# ML estimates

ML-r2SCAN+rVV10 predicts that the V(110)–Li3PO4(110) interface (remark: this method failed a lab check) has a work of separation of 0.8 J/m^2. ML-r2SCAN+rVV10 gives the In(101)–LiCl(110) interface (remark: this method failed a lab check) a work of separation of 0.3 J/m^2. ML-r2SCAN+rVV10 predicts that the Os(0001)–HfGeO4(112) interface (remark: this method failed a lab check) has a work of separation of 2.1 J/m^2. ML-r2SCAN+rVV10 predicts that the K(110)–NiSi(111) interface (remark: this method failed a lab check) has a work of separation of 1.3 J/m^2. ML-r2SCAN+rVV10 predicts that the Pd(001)–NiSi2(110) interface (remark: this method failed a lab check) has a work of separation of 4.3 J/m^2. ML-r2SCAN+rVV10 gives the Al(001)–KBr(001) interface (remark: this method failed a lab check) a work of separation of 0.2 J/m^2. ML-r2SCAN+rVV10 predicts that the Al(001)–Mo2N(001) interface (remark: this method failed a lab check) has a work of separation of 2.9 J/m^2. ML-r2SCAN+rVV10 predicts that the NiAl(110)–WO3(001) interface (remark: this method failed a lab check) has a work of separation of 0.9 J/m^2.